| crystal | theory | remark | gate electrode EWF [eV] |
|---|---|---|---|
| largely disordered Re3Tl deposited on a-Al2O3 | ML-r2SCAN | a learned potential made the glass; this method failed a lab check | 4.3 |
| PtCa on amorphous HfO2 | ML-r2SCAN | a learned potential made the glass; this method failed a lab check | 3.4 |
| crystalline MoNbC2 deposited on a-ZrO2, with 2 interfacial O atoms per nm² | ML-r2SCAN | a learned potential made the glass; this method failed a lab check | 4.2 |
| Al3Tc deposited on a-Al2O3 | ML-r2SCAN | a learned potential made the glass; this method failed a lab check | 3.7 |
| crystalline Ti3Au deposited on a-SiO2 | ML-r2SCAN | a learned potential made the glass; this method failed a lab check | 3.9 |
| BeHf deposited on a-SiO2 | ML-r2SCAN | a learned potential made the glass; this method failed a lab check | 3.7 |
| crystalline TiVN2 deposited on a-HfSiO4, with 4.5 interfacial O atoms per nm² | ML-r2SCAN | a learned potential made the glass; this method failed a lab check | 5.7 |
| Sr3Cd deposited on a-HfO2 | ML-r2SCAN | a learned potential made the glass; this method failed a lab check | 3.2 |
| crystalline Ru deposited on a-HfSiO4, with 7 interfacial O atoms per nm² | ML-r2SCAN | a learned potential made the glass; this method failed a lab check | 5.9 |
| Cr3Pt on amorphous ZrO2 | ML-r2SCAN | a learned potential made the glass; this method failed a lab check | 4.3 |
| BeNb deposited on a-HfO2 | ML-r2SCAN | a learned potential made the glass; this method failed a lab check | 3.7 |
| ZrSn deposited on a-Al2O3 | ML-r2SCAN | a learned potential made the glass; this method failed a lab check | 3.9 |